Estimated by a model fitted to DFT

Task: estimate the surrogate r2SCAN+rVV10 result for a film of face-centered cubic Pt(110) on CrB-type TaB(010).
Answer: work of separation 6 J/m²